Machine-learning estimates, not calculations

We ran surrogate r²SCAN+rVV10 on a Cmcm LaRh (010)/F4̄3m BP (100) stack (remark: this method failed a lab check: work of separation) and found that its work of separation per unit area is 2.74 J m-2.

When a Fm3̄m Pt (110)/P3̄m1 SrMg₂As₂ (101̄1) stack is calculated with surrogate r²SCAN+rVV10 (remark: this method failed a lab check: work of separation), the work of separation per unit area is 2.49 J m-2.

We ran surrogate r²SCAN+rVV10 on the interface between CuAu (101) and Sr-ended SrSnO₃ (010) (remark: this method failed a lab check: a work of adhesion's change between two substrates) and found that its interface separation energy is 0.84 J m-2.

We ran surrogate r²SCAN+rVV10 on the interface between Au (001) and NiGe (210) (remark: this method has passed no lab check, and failed one on pairs that react) and found that its interface separation energy is 2.21 J m-2.